Machine-learning estimates, not calculations

crystal; space group; system; theory; remark; transition level ε(+2/0) measured from the VBM [eV]
hexagonal La2O3; P-3m1; interstitial Be next to interstitial O; surrogate DFT-HSE06; shallow levels aren't counted; 1.74